## cesium hexafluorogermanate [Fm-3m]
ML-r2SCAN results
pressure coefficient of the band gap dE_g/dP: 128 meV/GPa

## La9Ni7P12Pt6Rh2 [P31m]
ML-r2SCAN results
root-mean-square Fermi velocity: 3.17 ×10⁵ m/s